Learned estimates of DFT results for real and hypothetical materials (not first-principles results):

Calculations on a Pm substitutional on Ba in Ba$_3$Zr$_2$O$_7$ [I4/mmm, No. 139] with ML-r2SCAN with HSE06 band edges (remark: further charges may be stable; 4f levels left out) yield a trap level E$_t$ − E$_v$ (+/0) of 4.7 eV.

Calculations on antisite Te on the Bi sublattice in ordered Bi$_2$Te$_{2.5}$Se$_{0.5}$ [P2/m, No. 10] with ML-hybrid DFT (HSE06) (remark: further charges may be stable) yield a trap level E$_t$ − E$_v$ (+/0) of 0.6 eV.

With ML-hybrid DFT (HSE06), we obtain for an Al substitutional on Be in MgBeSn$_2$As$_4$ [I$\bar{4}$, No. 82] (remark: further charges may be stable) a trap level E$_t$ − E$_v$ (+/0) of 1.3 eV.

With ML-hybrid DFT (HSE06), we obtain for the Sn vacancy in ordered Li$_2$Mg$_{0.5}$Zn$_{0.5}$SnS$_4$ [Pmn2$_1$, No. 31] (remark: further charges may be stable) a trap level E$_t$ − E$_v$ (+/0) of 1.6 eV.